| compound | space group | system | functional | remark | result |
|---|---|---|---|---|---|
| amorphous Si28.28In3.07Sn2.04Zn0.68O65.93 | - | - | ML-r2SCAN+rVV10 | a learned potential made the glass | formation energy -2.75 eV per atom |
| Ni3Sb deposited on AlGaN2(000-1) | - | - | ML-r2SCAN with HSE06 band edges | this method failed a lab check | barrier height Φ_Bn 2.47 eV |
| amorphous germanium-selenium (51 at.% Ge and 49 at.% Se) | - | - | ML-r2SCAN with HSE06's shift | a learned potential made the glass; this method failed a lab check | estimated Tauc gap 0.82 eV |
| (NO)F·4HF | Cc | - | ML-r2SCAN+rVV10 | - | m_h 32.3 m_e |
| Al0.25Ga0.75P/AlAs0.1875P0.8125 on InP(001) | - | - | ML-HSE06 + spin-orbit coupling | this method failed a lab check | valence band step from the second layer to the first layer 0.38 eV |
| BaCaZnAs2 | Cmc2_1 | Zn vacancy | ML-r2SCAN+rVV10 with HSE06 band edges | further charges may be stable | trap level E_t − E_v (-/0) 0.00 eV |
| LaRu2 deposited on 6H-SiC(0001) | - | - | ML-r2SCAN with HSE06 band edges | this method failed a lab check | barrier height Φ_Bn 0.92 eV |
| PdAs2O6 | P-31m | (21-30) surface | ML-DFT (r2SCAN) | - | valence band maximum below the vacuum level 7.01 eV |
| Sr3U2O9 | C2/c | U vacancy | ML-hybrid DFT (HSE06) | further charges may be stable | trap level E_t − E_v (-/0) 1.66 eV |
| BTe2 | P2_1/c | Fe at the Te position | ML-r2SCAN+rVV10 with HSE06 band edges | further charges may be stable | trap level E_t − E_v (-/0) 0.71 eV |
| Li3TmNi8(0001) | R3m | - | an ML model of the study of adsorption in HSE06 (starting from r2SCAN's structures) | - | ΔE_ads(OH) at the HSE06 level -1.30 eV |
| Hf5Ge3 | P63/mcm | - | ML-DFT (PBEsol) | - | E_form -0.75 eV per atom |